{"formula": "Tl₆MnI₈", "sg": "Fm-3m, No. 225", "xc": "ML-HSE06 hybrid DFT", "estimated band gap [eV]": 2.69}
{"formula": "GeC₁₁F₂₄", "sg": "P1, No. 1", "xc": "ML-HSE06 hybrid DFT", "estimated band gap [eV]": 5.97}
{"formula": "BaIn₂O₂S₂", "sg": "Aea2, No. 41", "xc": "ML-HSE06 hybrid DFT", "estimated band gap [eV]": 3.06}
{"formula": "C₁₂H₂₄VN₆O₈", "sg": "P-1, No. 2", "xc": "ML-HSE06 hybrid DFT", "estimated band gap [eV]": 3.62}
{"formula": "MnCO₃", "sg": "R-3c, No. 167", "xc": "ML-GW (G0W0@r²SCAN)", "estimated band gap [eV]": 6.32}
{"formula": "PbGe₂O₄·2H₂O", "sg": "Pnma, No. 62", "xc": "ML-HSE06 hybrid DFT", "estimated band gap [eV]": 4.62}
{"formula": "ScTc₂", "sg": "P6₃/mmc, No. 194", "xc": "ML-HSE06 hybrid DFT", "estimated band gap [eV]": 0.00}
{"formula": "Li₁₂Zn₃Cd₉Ag₁₆Te₄", "sg": "Immm, No. 71", "xc": "ML-HSE06 hybrid DFT", "estimated band gap [eV]": 0.00}
{"formula": "CsRb2Gd3TiF16", "sg": "P312", "xc": "ML-HSE06 hybrid DFT", "estimated band gap [eV]": 6.65}
{"formula": "BiSbTe", "sg": "Pnma, No. 62", "xc": "ML-HSE06 hybrid DFT", "estimated band gap [eV]": 0.00}
{"formula": "Li5NbO4", "sg": "P1", "xc": "ML-HSE06 hybrid DFT", "estimated band gap [eV]": 1.95}
{"formula": "Cd₃Ta(H₂PO₃)₈·4H₂O", "sg": "P1, No. 1", "xc": "ML-HSE06 hybrid DFT", "estimated band gap [eV]": 1.92}
{"formula": "Na₉Cd₂SiBiTe₁₀", "sg": "P2₁3, No. 198", "xc": "ML-HSE06 hybrid DFT", "estimated band gap [eV]": 2.10}
{"formula": "Ca₄Cd₁₀SnTe₁₆", "sg": "Cm, No. 8", "xc": "ML-HSE06 hybrid DFT", "estimated band gap [eV]": 1.19}
{"formula": "NaPaTe₂", "sg": "R-3m, No. 166", "xc": "ML-HSE06 hybrid DFT", "estimated band gap [eV]": 0.00}
{"formula": "Ga₁₈NiH₁₂I₂N₃", "sg": "P-1, No. 2", "xc": "ML-HSE06 hybrid DFT", "estimated band gap [eV]": 0.05}